The numbers that follow are not calculations or measurements: all are machine-learned estimates of what the specified method would give. Some random noise has been added.

When scandium in an interstitial position adjacent to vanadium in an interstitial position in quartz (SiO₂) (P3₂21, no. 154) is treated with estimated HSE, the E_b for neutral pair from neutral constituents (positive means attraction) is about 0.03 eV.
Evaluating the pair binding energy (energy cost of separating the pair) for neutral defects for Br on F's site next to interstitial Li in CaF2 (Fm-3m) with estimated HSE gives -0.3 eV.
Based on estimated HSE, the complex binding energy (sum of the two neutral formation energies minus that of the neutral pair) for an added vanadium atom on top of the layer paired with a single Au atom replacing Mo at nearest-neighbour distance in 1L MoSe2 is estimated at 2.9 eV.
We consider the complex formed by a germanium atom occupying a tungsten lattice site and interstitial boron in tungstenite (tungsten(IV) sulfide) (No. 194), for which the estimated HSE pairing energy for neutral defects (> 0 is attractive) is about 3.5 eV.
In this work, the binding energy (positive = bound) for neutral defects for a vanadium interstitial defect next to a Cr interstitial defect in wurtzite ZnO at the estimated HSE level is 2.24 eV.
Property: binding energy (positive if they attract) (between neutral defects); system: the complex formed by antimony incorporated on the zinc sublattice and bismuth incorporated on the zinc sublattice in zinc-blende ZnSe; estimated HSE value: 1.0 eV.
